Estimated by a model fitted to DFT

rutile stannic oxide, (N_{i}–P_{O}) defect complex by surrogate HSE06 => association energy ((P_{O}-N_{i}) (q = +2) from P_{O} (q = +1) + N_{i} (q = +1), positive means attraction) 1.86 eV
orthorhombic hafnia (Pca21, orthorhombic), (Ti_{Hf}–Mn_{Hf}) defect complex by surrogate HSE06 => association energy ((Mn_{Hf}-Ti_{Hf}) (q = -5) from Mn_{Hf} (q = -3) + Ti_{Hf} (q = -2), positive means attraction) -0.72 eV
diamond cubic silicon, (Li_{i}–Ag_{Si}) defect complex by ML-estimated HSE06 => association energy (Fermi energy at mid-gap, positive means attraction) 0.63 eV
θ-Al2O3 (C2/m), Cd on Al's site next to interstitial Co by ML-estimated HSE06 => association energy ((Cd_{Al}-Co_{i}) (q = -1) from Cd_{Al} (q = -1) + Co_{i} (q = 0), positive means attraction) 0.42 eV
4H-silicon carbide, (Ni_{i}–K_{i}) defect complex by ML-predicted HSE06 => association energy ((K_{i}-Ni_{i}) (q = 0) from K_{i} (q = +1) + Ni_{i} (q = -1), positive means attraction) 0.86 eV
zinc-blende gallium(III) arsenide (F-43m, cubic), (Cd_{Ga}–As_{Ga}) defect complex by surrogate HSE06 => association energy (Fermi energy at the valence band edge, positive means attraction) 0.62 eV
diamond (carbon), (O_{C}–Au_{C}) defect complex by surrogate HSE06 => association energy ((Au_{C}-O_{C}) (q = +1) from Au_{C} (q = 0) + O_{C} (q = +1), positive means attraction) 4.34 eV
β-Ga2O3 (C2/m), In on Ga's site next to interstitial Fe by ML-estimated HSE06 => association energy (Fermi energy at mid-gap, positive means attraction) -0.04 eV